Surrogate-model predictions

Task: estimate the surrogate r²SCAN+rVV10 result for AgMg(110)/Ca-terminated CaTiO₃(010) (remark: this method failed a lab check: a work of adhesion's change between two substrates).
Answer: work of separation 1 J/m²

Q: What does surrogate r²SCAN+rVV10 give for the tetragonal Ti₂N(210)/trigonal MgO₂H₂(0001) interface (remark: this method failed a lab check: work of separation)?
A: The work of separation is 0.9 J/m².